These calculated values have been blurred a little, so none is exact

According to approximate HSE06, the nearest-neighbour pair of a single Be atom replacing Al and a vacancy on the Al sublattice in wurtzite AlN (P63mc) (remark: Be_Al–v_Al(+2) can rearrange into a lower defect; the host may rearrange around Be_Al–v_Al(+2); Be_Al–v_Al(+1) can rearrange into a lower defect; the host may rearrange around Be_Al–v_Al(+1); Be_Al–v_Al can rearrange into a lower defect) has a transition level above valence band (+2/+1) of 1.5 eV.
According to approximate HSE06, Cl on O's site next to Sr on Zr's site in monoclinic ZrO2 (remark: Cl_O–Sr_Zr(+1) has rearranged away from the named sites; the host may rearrange around Cl_O–Sr_Zr(+1)) has a +3/+1 charge-state transition energy above the VBM of 0.65 eV.
According to approximate HSE06, phosphorus at a sulfur site paired with a Ta_Mo substitution in molybdenite (MoS2) (P63/mmc) has a binding energy (positive if they attract) (P_S(-1) + Ta_Mo(-1) + 2 h⁺ → P_S–Ta_Mo(0)) of -0.31 eV.
According to approximate r2SCAN, H_i in Au (Fm-3m) (fcc) has a diffusion barrier (in all three dimensions) of 0.13 eV.
According to approximate HSE06, the nearest-neighbour configuration of Ga on the Zn sublattice and N substituting for O in InGaZnO4 (P2/m) (an ordered alloy) (remark: Ga_Zn–N_O(+4) may not be converged) has a +4/+1 charge-state transition energy above the VBM of 0.49 eV.
According to approximate HSE06, a nearest-neighbor pair of F in place of one O atom and substitutional Cl on the O sublattice in beta-Ga2O3 (C2/m) has a binding energy at E_F = the conduction band's bottom of -0.15 eV.
At the approximate HSE06 level, a single O atom replacing As directly beside a vacancy on the As sublattice in zinc-blende AlAs (remark: the host may rearrange around O_As–v_As(-1); O_As–v_As can rearrange into a lower defect) shows a binding energy with the Fermi level at the conduction band's bottom of 1.01 eV.
At the approximate HSE06 level, B on interstitial sites carrying total charge +1 in GaN (wurtzite) shows a migration barrier (within the (0 0 1) plane) of 1.33 eV.
According to approximate HSE06, Ga on Si's site next to Ga on Si's site in 4H-SiC has a binding energy with the Fermi level at mid-gap of -0.73 eV.
At the approximate HSE06 level, the nearest-neighbour pair of the P_C substitutional defect and a single Ge atom replacing C in cubic diamond (C) shows a binding energy of the complex formed via Ge_C(0) + P_C(0) → Ge_C–P_C(0) of -1.61 eV.
At the approximate HSE06 level, Si on the As sublattice as a nearest neighbour of In at a site normally held by Ga in zinc-blende GaAs shows a binding energy of the -1 complex of -0.25 eV.
At the approximate HSE06 level, a complex of substitutional Mo on the W sublattice and O substituting for S in bulk 2H-WS2 shows a charge-neutral pair binding energy of 0.18 eV.
According to approximate HSE06, a P atom occupying a Se site next to a Ta_W substitution in 2H-WSe2 has a binding energy (positive if they attract) (P_Se(0) + Ta_W(-1) + h⁺ → P_Se–Ta_W(0)) of -0.12 eV.
According to approximate HSE06, Y occupying one La site and an empty O lattice site side by side in hexagonal La2O3 has a binding energy (positive if they attract) (Fermi level at the host's own trapped hole's level) of 0.4 eV.
At the approximate HSE06 level, Sn occupying one Hf site and the Ba_Hf substitutional defect side by side in monoclinic HfO2 (P21/c) (remark: some electrons of Ba_Hf–Sn_Hf(-4) may be the host's own; the host may rearrange around Ba_Hf–Sn_Hf(-4)) shows an energy gain upon Ba_Hf(-2) + Sn_Hf(-2) → Ba_Hf–Sn_Hf(-4) of -0.43 eV.
At the approximate HSE06 level, the 1NN complex of a single Cu interstitial with a single Zr atom replacing Si in α-quartz SiO2 (P3221) shows a transition level below conduction band (+2/+1) of 5.55 eV.
According to approximate HSE06, S on P's site next to a vacancy of P in cubic GaP (remark: S_P–v_P can rearrange into a lower defect; v_P can rearrange into a lower defect) has an equilibrium binding energy at the valence band's top of -0.75 eV.
At the approximate r2SCAN level, Cl hopping via vacancies in Sc2O3 (Ia-3) (bixbyite, on O's site, paired with a vacancy of O, charge +3) shows a migration enthalpy (in all three dimensions) of 1.86 eV.
At the approximate HSE06 level, Ga on Ge's site next to a vacancy of Ge in diamond-cubic Ge (Fd-3m) shows a binding energy (positive if they attract) (Fermi level at the valence band's top) of 0.65 eV.
At the approximate r2SCAN level, In migration by the interstitial mechanism in ZnSe (F-43m) (zinc-blende, charge +1) shows a migration barrier (in all three dimensions) of 0.19 eV.
According to approximate r2SCAN, Pt atom at an interstitial site carrying total charge +2 in orthorhombic YF3 has a hopping barrier for long-range diffusion (along [0 1 0]) of 1.74 eV.
At the approximate HSE06 level, the As_B-Si_B complex in cubic BAs shows a CBM-referenced depth of ε(+2/+1) of 0.95 eV.
At the approximate HSE06 level, a nearest-neighbor pair of Zn on the In site and Ga replacing an In atom in bixbyite In2O3 (Ia-3) shows a binding energy for E_F pinned at the conduction band's bottom of 0.49 eV.
At the approximate HSE06 level, the Si_Hf-W_Hf complex in HfZrO4 (Pc) (an ordered alloy) shows a +3/+2 level relative to the VBM of 0.4 eV.
At the approximate HSE06 level, a nearest-neighbor pair of a lithium interstitial and a vacant silicon site in silicon (remark: the atom fills the vacancy) shows an association energy for v_Si(-1) + Li_i(+1) → v_Si–Li_i(0) of 1.54 eV.
According to approximate HSE06, Ar atom at an interstitial site with charge 0 in Y3Al5O12 (garnet) (remark: In r2SCAN a form with the displaced host atom further from the guest, or the host further rearranged, lies up to 0.5 eV below the lowest compact form) has a kinetic barrier to long-range diffusion (in all three dimensions) of 0.22 eV.
According to approximate HSE06, Y on Ti's site next to Y on Ti's site in anatase TiO2 has a thermodynamic charge transition level (0/-1) from the valence band of 0.9 eV.
According to approximate HSE06, the first-neighbour pair formed by one C atom in place of a host O atom and a single H interstitial in alpha-Al2O3 has a defect-pair binding energy for C_O(0) + H_i(+1) → C_O–H_i(+1) of 1.63 eV.
At the approximate HSE06 level, Ag on Zn's site next to N on O's site in wurtzite ZnO shows a transition level for +2/0 relative to the VBM of 1.38 eV.
At the approximate HSE06 level, a single Al atom replacing Si directly beside B at a site normally held by Si in β-Si3N4 shows a ε(0/-1) referenced to the valence band edge of 0.68 eV.
At the approximate HSE06 level, C replacing a P atom next to Zn in place of one In atom in zinc-blende InP shows a transition level for -1/-2 relative to the VBM of 0.26 eV.
At the approximate HSE06 level, the H_i-H_i complex in zinc-blende ZnS (F-43m) shows a +2/0 level, VBM-referenced of 0.64 eV.